Surrogate-model predictions

Calculations on B3 BeTe(111)B on a zircon-type ZrSiO4(100) substrate with surrogate r2SCAN+rVV10 yield a work of separation (WoS) of 0.8 J/m2.
With surrogate r2SCAN+rVV10, we obtain for Fm-3m RbCl(110) on C2/c GdNbO4(110) a work of separation (WoS) of 0.8 J/m2.
With surrogate r2SCAN+rVV10, we obtain for P63/mcm Hf5Ge3(10-10) on Fd-3m MgAl2O4(110) (remark: this method failed a lab check: work of separation) a work of separation (WoS) of 2.2 J/m2.
With surrogate r2SCAN+rVV10, we obtain for hexagonal HfB2(11-20) on a rhombohedral Ga2O3(01-12) substrate (remark: this method failed a lab check: work of separation) a work of separation (WoS) of 2.7 J/m2.
Calculations on Pnma PtGe(001) on R-3m TlBiS2(01-12) with surrogate r2SCAN+rVV10 (remark: this method failed a lab check: work of separation) yield a work of separation (WoS) of 0.9 J/m2.
With surrogate r2SCAN+rVV10, we obtain for Fd-3m LaRu2(100) on Pm-3n Mo3Ge(100) a work of separation (WoS) of 4.3 J/m2.
Calculations on P6/mmm LaCu2(10-11) on P-3m1 Ta2C(0001) with surrogate r2SCAN+rVV10 yield a work of separation (WoS) of 3.2 J/m2.
Calculations on P-3m1 Ta2C(0001) on P-6m2 NbN(10-11) with surrogate r2SCAN+rVV10 yield a work of separation (WoS) of 4.6 J/m2.
With surrogate r2SCAN+rVV10, we obtain for hexagonal MoC(11-20) on a monoclinic Pt5Se4(001) substrate a work of separation (WoS) of 2.3 J/m2.
Calculations on cubic V3Sn(111) on a TiSi2(010) [Cmcm] substrate with surrogate r2SCAN+rVV10 yield a work of separation (WoS) of 3.9 J/m2.
Calculations on orthorhombic RuSb2(101) on a tetragonal SnO2(100) substrate with surrogate r2SCAN+rVV10 yield a work of separation (WoS) of 1.1 J/m2.
Calculations on P-3m1 Ti2O(10-10) on I4/mcm Fe2B(211) with surrogate r2SCAN+rVV10 yield a work of separation (WoS) of 5 J/m2.